Surrogate-model predictions

Calculations on Cu substituting for Al paired with a Si atom occupying an Al site in θ-Al2O3 with estimated HSE06 (remark: shallow levels aren't counted) yield a E(+1/0) − E_VBM of 1.04 eV. With estimated HSE06, we obtain for As on Ge's site next to P on Si's site in zinc-blende SiGe (space group F-43m) (an ordered alloy) a binding energy for all-neutral constituents of 0.44 eV. Calculations on interstitial Ga atoms in charge state +3 in MoS2 (bulk 2H) with ML-predicted r2SCAN yield a kinetic barrier to long-range diffusion of 1.08 eV. Calculations on the nearest-neighbour configuration of an extra F atom between lattice sites and La substituting for Hf in monoclinic HfO2 with ML-HSE06 (remark: shallow levels aren't counted) yield a position of the 0/-2 level above the VBM of 1.69 eV. Calculations on the nearest-neighbour configuration of Sb occupying one Ge site and substitutional Ga on the Ge site in germanium with ML-estimated HSE06 yield a complex binding energy, Ga_Ge(-1) + Sb_Ge(+1) → Ga_Ge–Sb_Ge(0) of 0.44 eV. Calculations on the +3 state of the interstitial Lu atom in zinc-blende ZnTe with estimated r2SCAN yield a hopping barrier for long-range diffusion of 1.35 eV. Calculations on substitutional Sc on the Zr site and the Cu_i defect on neighbouring sites in monoclinic ZrO2 with estimated HSE06 yield a binding energy at E_F = mid-gap of 0.54 eV. Calculations on Zr on the Zn site beside a B atom occupying a Zn site in wurtzite ZnO with ML-estimated HSE06 yield a binding energy of the pair in charge state +3 of -0.61 eV. With surrogate HSE06, we obtain for Si on Sr's site next to interstitial C in tetragonal SrTiO3 a Fermi-level-dependent binding energy at the host's own trapped hole's level of 1.41 eV. Calculations on substitutional Ag on the Si site and the Zn_Si substitutional defect on neighbouring sites in diamond cubic Si (space group Fd-3m) with ML-estimated HSE06 yield an energy released by the reaction Ag_Si(0) + Zn_Si(-1) → Ag_Si–Zn_Si(-1) of 1.69 eV. Calculations on one Zn atom in place of a host Ge atom and the Mn_Ge substitutional defect side by side in α-quartz GeO2 with ML-predicted HSE06 yield a pair binding energy (Mn_Ge(+1) + Zn_Ge(0) → Mn_Ge–Zn_Ge(+1)) of 0.88 eV. With estimated HSE06, we obtain for Cl on N's site next to In on Ga's site in wurtzite GaN (remark: shallow levels aren't counted) a +2/0 level relative to the VBM of 2.89 eV. Calculations on substitutional Se on the P site adjacent to Ti at a site normally held by In in ZB InP with estimated HSE06 yield an equilibrium binding energy at mid-gap of -0.24 eV. Calculations on I at an O site paired with W on the Hf site in HfZrO4 (space group Pc) (an ordered alloy) with ML-estimated HSE06 (remark: shallow levels aren't counted) yield a -3/-5 level relative to the VBM of 5.32 eV. Calculations on a complex of a Ge atom occupying an In site and an extra, interstitial Cl atom in bixbyite In2O3 with ML-predicted HSE06 yield a pair binding energy for a Fermi level at mid-gap of -0.14 eV. Calculations on one C atom in place of a host O atom next to one Li atom in an interstitial position in wurtzite BeO with ML-estimated HSE06 (remark: shallow levels aren't counted) yield a ε(+1/0) − E_V of 3.08 eV.